Crystal & Space group & System & Functional & Remark & Result \\
\hline
rhombohedral RuHf$_{3}$Mg$_{2}$ & R-3m & - & ML-r2SCAN & - & ε$_{2}$^inter(1.25 eV) 32.5 \\
orthorhombic YMgSi$_{2}$AgPtAu & Pmn2$_{1}$ & - & ML-r2SCAN & - & cell volume per atom 18.0 A^3/atom \\
CaAg3O(TiO4)3 & P21/m & - & ML-r2SCAN & - & mean acoustic wave velocity 3.44 km s⁻¹ \\
orthorhombic ZrAu$_{2}$S$_{3}$ & Imm2 & - & ML-r2SCAN+rVV10 & - & θ$_{Debye}$ 176 K \\
rhombohedral BaPb$_{2}$C$_{2}$O$_{6}$F$_{2}$ & R-3m & - & ML-r2SCAN+rVV10 & - & vibrational Helmholtz energy A$_{vib}$ at 100 K 76.2 meV/atom \\
Pt2InSn & Pmmn & - & ML-r2SCAN & - & −ε$_{1}$/ε$_{2}$ at 633 nm 0.61 \\
monoclinic Ru$_{2}$P$_{2}$Te & C2/m & - & ML-r2SCAN+rVV10 & - & absolute DOS spin polarization at E$_{F}$ 2.0 % \\
DyPd2In & P63/mmc & - & ML-r2SCAN & - & elastic stiffness constant C$_{33}$ 147 GPa \\
tetragonal Au$_{8}$LaB$_{4}$ & I4/mmm & - & ML-r2SCAN & - & Poisson's ratio 0.409 \\
orthorhombic NiSr$_{2}$ & Pnma & - & ML-r2SCAN+rVV10 & - & magnetisation μ$_{0M}$ 0.009 T \\
Co(0001)/V$_{2}$C(111) & - & - & ML-r2SCAN+rVV10 & - & interface spacing 1.40 Å \\
rhombohedral GaInB$_{2}$O$_{6}$ & R-3 & - & ML-r2SCAN shifted to the HSE06 gap & - & E$_{onset}$ (direct absorption, α = 1/μm) 5.86 eV \\
tetragonal Ag$_{4}$La$_{3}$Ba & P4/mmm & - & ML-r2SCAN & - & elastic stiffness constant C$_{33}$ 64 GPa \\
I-42d CuAlSe2(101) on F-43m SiC(110) & - & - & ML-r2SCAN+rVV10 with HSE06 band edges & - & conduction band lineup (CuAlSe$_{2}$ measured from SiC) 0.72 eV \\
monoclinic BiBaBS$_{4}$ & C2/m & Cr on the Bi site (CrBi) & ML-HSE06 & further charges may be stable & E$_{c}$ − ε(0/-1) 1.25 eV \\
tetragonal Zn$_{5}$TeS$_{4}$ & I-4m2 & S antisite on the Zn site (SZn), in the growth that favours it most & ML-r2SCAN+rVV10 with HSE06 band edges & further charges may be stable & formation energy in the 0 charge state with the Fermi level at the valence band maximum 2.83 eV \\